A fitted model's guesses for materials that may not exist

Q: What does ML-DFT-r2SCAN give for the (001) surface of YHfPt [P4/nmm]?
A: The r2SCAN-calculated adsorption energy E_ads for CO is -2.53 eV.